Output of a DFT surrogate for real and hypothetical materials (not calculations)

Calculations on tetragonal AgMn₂GaSi [I4mm] with ML-r2SCAN yield a S-wave velocity V_S of 2.42 km/s.

Calculations on tetragonal SrCoCuSi₂ [I-4m2] with ML-r2SCAN yield a S-wave velocity V_S of 3.49 km/s.

Calculations on trigonal Cr₈Mo₅O₂₈ [P-31m] with ML-r²SCAN+U yield a S-wave velocity V_S of 3.79 km/s.

Calculations on NaInPo2 [R-3m] with ML-r2SCAN yield a S-wave velocity V_S of 1.49 km/s.

With ML-r2SCAN, we obtain for Ta3Zn2Ir3S4 [P4/mmm] a S-wave velocity V_S of 2.28 km/s.

With ML-r2SCAN, we obtain for tetragonal Mg₅CuGa₄ [P4/mmm] a S-wave velocity V_S of 1.92 km/s.

With ML-r²SCAN+rVV10, we obtain for Ba2BiGeSe5 [Cmc21] a S-wave velocity V_S of 1.81 km/s.

With ML-r²SCAN+rVV10, we obtain for Mg3TiGa6Pd2O18 [P-1] a S-wave velocity V_S of 3.65 km/s.

With ML-r2SCAN, we obtain for orthorhombic CaZn₂ [Imma] a S-wave velocity V_S of 2.34 km/s.

Calculations on rhombohedral Mg₄Rh₂AgAu [R-3m] with ML-r2SCAN yield a S-wave velocity V_S of 2.00 km/s.

Calculations on Sc3As5 [P-62c] with ML-r2SCAN yield a S-wave velocity V_S of 3.01 km/s.

With ML-r2SCAN, we obtain for tetragonal Sr₂Co₃GaAl₄ [P-4m2] a S-wave velocity V_S of 2.72 km/s.

Calculations on trigonal Mn₂In₂Si [P-3m1] with ML-r2SCAN yield a S-wave velocity V_S of 2.40 km/s.

Calculations on rhombohedral Mg₃Mn₄V₈O₃₀ [R3] with ML-r2SCAN yield a S-wave velocity V_S of 3.66 km/s.

Calculations on tetragonal Si₁₅Te₁₀Pd₆Pt₄ [I4/mmm] with ML-r2SCAN yield a S-wave velocity V_S of 2.34 km/s.

With ML-r2SCAN, we obtain for monoclinic K₂Zn₃S₄ [P2/c] a S-wave velocity V_S of 2.36 km/s.

With ML-r²SCAN+U, we obtain for CaCo2Fe(PO4)3 [Imma] a S-wave velocity V_S of 4.00 km/s.

With ML-r2SCAN, we obtain for tetragonal SrZnAsIrPbO₄ [I4/mmm] a S-wave velocity V_S of 2.21 km/s.

Calculations on orthorhombic Nb₄Al₆Zn₅Ir₁₅ [Pca2₁] with ML-r2SCAN yield a S-wave velocity V_S of 2.76 km/s.

With ML-r2SCAN, we obtain for cubic HoPt₂In [Fm-3m] a S-wave velocity V_S of 1.41 km/s.

With ML-r2SCAN, we obtain for tetragonal Sr₅NiPd₄ [P4/mmm] a S-wave velocity V_S of 1.86 km/s.

With ML-r2SCAN, we obtain for tetragonal TiMnGa₂ [P4/mmm] a S-wave velocity V_S of 3.25 km/s.

Calculations on HfOS [P4/nmm] with ML-r2SCAN yield a S-wave velocity V_S of 3.27 km/s.

With ML-r2SCAN, we obtain for tetragonal W₂SiAg [P4mm] a S-wave velocity V_S of 2.56 km/s.

Calculations on orthorhombic Ba₃Ho₃Ag₃Te₁₃Se₂ [Cmcm] with ML-r2SCAN yield a S-wave velocity V_S of 1.79 km/s.

Calculations on Au2AgMn7 [P4mm] with ML-r2SCAN yield a S-wave velocity V_S of 2.17 km/s.

With ML-r2SCAN, we obtain for orthorhombic Y₃Pd₂Ga₉ [Immm] a S-wave velocity V_S of 2.84 km/s.

With ML-r2SCAN, we obtain for Ni21YB20 [Pm-3m] a S-wave velocity V_S of 3.96 km/s.

Calculations on tetragonal YHf₂Cu₃ [P4/mmm] with ML-r2SCAN yield a S-wave velocity V_S of 2.15 km/s.

Calculations on orthorhombic CCu₂In₅ [Immm] with ML-r2SCAN yield a S-wave velocity V_S of 2.09 km/s.

With ML-r2SCAN, we obtain for MoRh6In [P4/mmm] a S-wave velocity V_S of 3.22 km/s.

Calculations on tetragonal Ti₅In₂Si [I4/mmm] with ML-r2SCAN yield a S-wave velocity V_S of 3.31 km/s.